Approximate values from a learned model for real and hypothetical materials (not simulated directly)

| compound | space group | functional | electron effective mass [electron masses] |
|---|---|---|---|
| LaBiO2Se | #156 | ML-DFT (r2SCAN) | 0.58 |